Output of a DFT surrogate for materials that may not exist.

[an ML model of a learned potential] amorphous Al–Ge–Te–Se (6 at.% Al, 28 at.% Ge, 47 at.% Te and 19 at.% Se): density = 4.94 g/cm³